Machine-learning estimates, not calculations

[ML-r²SCAN+rVV10] cubic ZnSe (110)/orthorhombic AgCd2GaS4 (100): interfacial work of separation = 0.38 J m-2
[ML-r²SCAN+rVV10] orthorhombic Nb5B6 (010)/tetragonal Nb4O5 (100): interfacial work of separation = 4.55 J m-2
[ML-r²SCAN+rVV10] Pm-3m ScPt(110) on P41212 Ti5Si4(101): interfacial work of separation = 2.97 J m-2
[ML-r²SCAN+rVV10] I4/mmm ZrH2(101) on I4/mmm Rb2HgO2(001) (remark: this method failed a lab check: work of separation): interfacial work of separation = 0.23 J m-2
[ML-r²SCAN+rVV10] hexagonal AuSn (0001)/cubic GaN (110) (remark: this method failed a lab check: work of separation): interfacial work of separation = 1.3 J m-2
[ML-r²SCAN+rVV10] Fm-3m Co2FeAl(100) on Fm-3m NaCl(110) (remark: this method failed a lab check: work of separation): interfacial work of separation = 0.78 J m-2
[ML-r²SCAN+rVV10] hexagonal YB2 (10-11)/tetragonal BaHI (001) (remark: this method failed a lab check: work of separation): interfacial work of separation = 0.57 J m-2
[ML-r²SCAN+rVV10] Cmcm Pd3Te2(010) on P-6m2 NbN(10-10): interfacial work of separation = 1.29 J m-2